Estimated by a model fitted to DFT

* β-Ga2O3 in C2/m, Te on O's site next to interstitial N: surrogate hybrid DFT (HSE06) (remark: shallow levels aren't counted) transition level (5+/3+) above Ev 0.64 eV
* cubic BAs in F-43m, no. 216, I_As-Li_i complex: ML-hybrid DFT (HSE06) (remark: shallow levels aren't counted) transition level (3+/+) above Ev 0.79 eV
* zinc oxide (ZnO), Be_i-N_i complex: ML-hybrid DFT (HSE06) (remark: shallow levels aren't counted) double donor level (2+/+) above Ev 0.23 eV
* bixbyite Y2O3, Ag_Y-Si_Y complex: estimated hybrid DFT (HSE06) (remark: shallow levels aren't counted) acceptor level (0/-) above Ev 1.8 eV